Output of a DFT surrogate (not simulated directly)

At the ML-r²SCAN+rVV10 level, the Ag(001)–YAlO3(001) (orthorhombic perovskite structure) interface (remark: this method failed a lab check) shows a W_sep of 0.9 J/m2.

At the ML-r²SCAN+rVV10 level, Pt3Sn(111) on Bi2O3(010) (bismite structure) (remark: this method failed a lab check) shows a W_sep of 0.8 J/m2.

According to ML-r²SCAN+rVV10, the W(110)–SnO2(110) (rutile structure) interface (remark: this method failed a lab check) has a W_sep of 2.6 J/m2.

According to ML-r²SCAN+rVV10, the Ni(111)–WO3(001) (monoclinic tungsten trioxide structure) interface (remark: this method failed a lab check) has a W_sep of 1.0 J/m2.

According to ML-r²SCAN+rVV10, the W(110)–BaSO4(100) (baryte structure) interface (remark: this method failed a lab check) has a W_sep of 0.7 J/m2.

According to ML-r²SCAN+rVV10, the Pt(111)–YSi(111) (CrB structure) interface (remark: this method failed a lab check) has a W_sep of 4.2 J/m2.

According to ML-r²SCAN+rVV10, Cd(0001) on BeO(10−10) (wurtzite structure) (remark: this method failed a lab check) has a W_sep of 0.4 J/m2.

According to ML-r²SCAN+rVV10, Sb(0001) on BeO(10−10) (wurtzite structure) (remark: this method failed a lab check) has a W_sep of 0.3 J/m2.

According to ML-r²SCAN+rVV10, the Ga(010)–WB(110) (α-MoB structure) interface (remark: this method failed a lab check) has a W_sep of 2.4 J/m2.

According to ML-r²SCAN+rVV10, the Bi(0001)–TaN-terminated Ta2N(11−21) (ε-Fe2N structure) interface (remark: this method failed a lab check) has a W_sep of 1.5 J/m2.

According to ML-r²SCAN+rVV10, Ir(111) on CoSi(110) (FeSi structure) (remark: this method failed a lab check) has a W_sep of 4.1 J/m2.

At the ML-r²SCAN+rVV10 level, the Sb(0001)–TiO2(001) (anatase structure) interface (remark: this method failed a lab check) shows a W_sep of 0.4 J/m2.

According to ML-r²SCAN+rVV10, the W(110)–BeO(10−10) (wurtzite structure) interface (remark: this method failed a lab check) has a W_sep of 1.1 J/m2.

According to ML-r²SCAN+rVV10, the CuAu(101)–MgCO3(10−14) (calcite structure) interface (remark: this method failed a lab check) has a W_sep of 0.5 J/m2.

According to ML-r²SCAN+rVV10, the Pt(001)–YAlO3(100) (orthorhombic perovskite structure) interface (remark: this method failed a lab check) has a W_sep of 1.6 J/m2.

According to ML-r²SCAN+rVV10, the Pb(001)–NaF(110) (rock salt structure) interface (remark: this method failed a lab check) has a W_sep of 0.3 J/m2.